Neural-network predictions (not calculations):

We ran ML-r2SCAN+U and HSE06 on the lanthanum iron lutetium oxide La2FeLuO6 in R-3, no. 148 and found that its electronic permittivity is 4.56.

We ran ML-r2SCAN on the thallium chromium sulfide TlCrS2 in R3m, no. 160 and found that its electronic permittivity is 10.8.

When simmonsite Na2LiAlF6 is calculated with ML-r2SCAN, the electronic permittivity is 1.93.

We ran ML-r2SCAN on the lithium bismuth antimonide Li6BiSb in R-3m, no. 166 and found that its electronic permittivity by r2SCAN is 8.5.

When NbKrF7 in P21/c, no. 14 is calculated with ML-r2SCAN and r2SCAN+rVV10, the electronic permittivity is 2.34.

We ran ML-r2SCANh on BaSnW2O2N4 in Pc, no. 7 and found that its electronic permittivity is 7.48.

We ran ML-HSE06 on the barium lead calcium sulfide BaPb2CaS4 in P2/m, no. 10 and found that its electronic permittivity is 6.83.

When the magnesium zinc mercury bromide Mg10ZnHgBr24 in R-3, no. 148 is calculated with ML-r2SCAN, the electronic permittivity by r2SCAN is 3.53.

We ran ML-r2SCANh on the zinc vanadium oxide Zn4V2O9 in P31c, no. 159 and found that its electronic permittivity is 4.00.

When the calcium carbide Ca2C3 in Cmcm, no. 63 is calculated with ML-r2SCAN, the electronic permittivity by r2SCAN is 6.66.

We ran ML-r2SCANh on HoEr3Bi4O12 in Ibam and found that its electronic permittivity is 4.77.

We ran ML-HSE06+D3 on bismuth telluride iodide in R3m, no. 160 and found that its electronic permittivity is 10.4.

We ran ML-r2SCAN on strontium metaantimonate in P63/mcm, no. 193 and found that its electronic permittivity is 3.21.

We ran ML-r2SCAN and r2SCAN+rVV10 on NaLi7Y16Ag8Te32 in P21 and found that its electronic permittivity is 8.2.

We ran ML-HSE06 on CaBGaO4 in Pnma, no. 62 and found that its electronic permittivity is 3.05.

When BaGe6N8 in P4/n is calculated with ML-r2SCAN, the electronic permittivity is 5.08.

We ran ML-r2SCAN on the lanthanum molybdenum oxide La6MoO12 in R-3, no. 148 and found that its electronic permittivity by r2SCAN is 4.60.

We ran ML-HSE06 on Sc3Si2O6Br5 in C2/m, no. 12 and found that its electronic permittivity is 3.28.

When K2NaCe3Be6H24 in R-3m, no. 166 is calculated with ML-HSE06, the electronic permittivity is 3.48.

We ran ML-HSE06 on BaSn(BO3)2 in R-3, no. 148 and found that its electronic permittivity is 2.96.

We ran ML-r2SCAN on SrSnGeO5 in C2/c, no. 15 and found that its electronic permittivity by r2SCAN is 3.45.

When GeB3P2 in P1, no. 1 is calculated with ML-r2SCAN, the electronic permittivity is 11.0.

We ran ML-r2SCAN and r2SCAN+rVV10 on Sb8Se3O9 in P-1, no. 2 and found that its electronic permittivity is 6.99.

We ran ML-r2SCAN on CaSr2O3 in P-3m1 and found that its electronic permittivity is 3.49.

We ran ML-r2SCAN and r2SCAN+rVV10 on SrGa2Te4 in I422 and found that its electronic permittivity is 8.3.

We ran ML-HSE06 on the zinc gold fluoride ZnAuF6 in R-3, no. 148 and found that its electronic permittivity is 3.33.

When NiCO3·5H2O in P1, no. 1 is calculated with ML-HSE06, the electronic permittivity is 2.36.

We ran ML-HSE06 on the yttrium silver selenide YAgSe2 in P-421m, no. 113 and found that its electronic permittivity is 7.32.

When the lithium cadmium oxide Li2Cd3O4 in R-3m, no. 166 is calculated with ML-HSE06, the electronic permittivity is 4.34.

We ran ML-r2SCAN on the calcium palladium oxide Ca2Pd3O8 in C2/m, no. 12 and found that its electronic permittivity is 6.35.

We ran ML-HSE06 on barium orthoborate in C2/m, no. 12 and found that its electronic permittivity is 2.96.

We ran ML-r2SCAN and r2SCAN+rVV10 on Ge2TeSe6 in C2/m, no. 12 and found that its electronic permittivity is 14.6.